These notes report only estimates from a machine-learned model of what the named methods would give, not calculations or measurements. Some random noise has been added.

The ML-estimated r2SCAN data give the relaxed separation work (lower of the values for leaving the impurity on the film or on the substrate) for the W(110)/quartz-type SiO2(0001) interface after the addition of 8.5 atoms of O per square nanometre (remark: not checked against measurements) as 0.07 J/m².
In the case of a film of Ni(001) on TiO2(110) (rutile structure) with C at a coverage of 1/4 ML at the interface (remark: this method failed a lab check: a work of adhesion's change between two substrates), the work of adhesion (energy per area to part the interface into relaxed surfaces, leaving the impurity where the energy is lower) from ML-estimated r2SCAN+rVV10 is 1.11 J/m2.
The ML-estimated r2SCAN+rVV10 functional places the relaxed separation work for Sc-ended aluminium diboride-type ScB2(11-21) coated with NiAl(110), with Ti at a coverage of 0.43 ML at the boundary (remark: this method has passed no lab check, and failed one on pairs that react) at 3.7 J/m².
As for the Ga(010)/TaB(111) (CrB structure) stack with H impurities at 6.8e14 cm⁻² between the layers (remark: not checked against measurements), the interfacial work of separation (both surfaces relaxed, impurity retained by the one that binds it more strongly) with ML-estimated r2SCAN comes out at 1.7 J/m².
Checked the ML-estimated r2SCAN+rVV10 work of separation (relaxed separated slabs minus the joined interface, per unit area, with the impurity on its preferred side) for Ag(111) on Zr-ended CaZrO3(010) (orthorhombic perovskite structure) with 1.1e15 Cl atoms per square centimetre trapped beneath the film (remark: this method failed a lab check: a work of adhesion's change between two substrates) and got about 1.0 J/m2.
As for Li(110)/ζ-Fe2N-type Mo2C(111) with 13.3 atoms of S per square nanometre between film and substrate (remark: not checked against measurements), the relaxed work of separation with ML-estimated r2SCAN comes out at 0.95 J/m².
